At the ML-r2SCAN with HSE06 band edges level, Fe on Te's site in RuSbTe (space group P21/c) (in the growth that favours it most) (remark: further charges may be stable) shows a formation energy with Fermi level at valence band top (charge -1) of 2.7 eV. According to ML-r2SCAN with HSE06 band edges, a substitutional Mo impurity at the W site in tricalcium tungstate (Ca3WO6) (space group R-3, No. 148) (at the defect's most favorable μ limit) (remark: further charges may be stable) has a formation energy with Fermi level at valence band top (charge -1) of 3.9 eV. According to ML-r2SCAN with HSE06 band edges, a substitutional Pt impurity at the Ta site in tantalum pentoxide (Ta2O5) (space group C2/c, No. 15) (at the defect's most favorable μ limit) (remark: further charges may be stable) has a formation energy with Fermi level at valence band top (charge -1) of 4.0 eV. According to ML-r2SCAN with HSE06 band edges, a substitutional Co impurity at the Zn site in ZnLa2BaS5 (space group I4/mcm, No. 140) (at the defect's most favorable μ limit) (remark: further charges may be stable) has a formation energy with Fermi level at valence band top (charge -1) of 1.7 eV. At the ML-r2SCAN with HSE06 band edges level, a Ca antisite on the Y site in Y2CaK7B15O30 (space group R32, No. 155) (at the defect's most favorable μ limit) (remark: further charges may be stable) shows a formation energy with Fermi level at valence band top (charge -1) of 2.9 eV. According to ML-r2SCAN+rVV10 with HSE06 band edges, a substitutional Si impurity at the Ga site in AlGaInSb3 (space group Imm2, No. 44) (at the defect's most favorable μ limit) (remark: further charges may be stable) has a formation energy with Fermi level at valence band top (charge -1) of 2.5 eV. According to ML-r2SCAN with HSE06 band edges, a substitutional Ag impurity at the Ga site in Ga2AsP (space group P-4m2, No. 115) (at the defect's most favorable μ limit) (remark: further charges may be stable) has a formation energy with Fermi level at valence band top (charge -1) of 2.3 eV. According to ML-r2SCAN+rVV10 with HSE06 band edges, Fe on Zn's site in CsTbZnSe3 (space group Cmcm) (in the growth that favours it most) (remark: further charges may be stable) has a formation energy with Fermi level at valence band top (charge -1) of 2.2 eV. At the ML-r2SCAN with HSE06 band edges level, a substitutional C impurity at the N site in zinc-blende aluminum nitride (at the defect's most favorable μ limit) (remark: further charges may be stable) shows a formation energy with Fermi level at valence band top (charge -1) of 4.3 eV. At the ML-r2SCAN with HSE06 band edges level, a substitutional Al impurity at the Ti site in TiRu7O16 (space group P1, No. 1) (at the defect's most favorable μ limit) (remark: further charges may be stable) shows a formation energy with Fermi level at valence band top (charge -1) of 1.7 eV. According to ML-r2SCAN+rVV10 with HSE06 band edges, a substitutional Sn impurity at the Si site in CdCu2SiTe2Se2 (space group Fmm2, No. 42) (at the defect's most favorable μ limit) (remark: further charges may be stable) has a formation energy with Fermi level at valence band top (charge -1) of 2.0 eV. At the ML-r2SCAN+rVV10 with HSE06 band edges level, Mn on Mg's site in MgZnSe2 (space group R3m) (in the growth that favours it most) (remark: further charges may be stable) shows a formation energy with Fermi level at valence band top (charge -1) of 3.4 eV.